compound  symmetry  case  method  median speed of heat-carrying phonons [km/s]
Ga7MnNd8O24  P-1, #2  at 300 K  ML-r2SCAN+U  3.22
C16H15NO5  P21, #4  at 300 K  ML-r²SCAN  2.15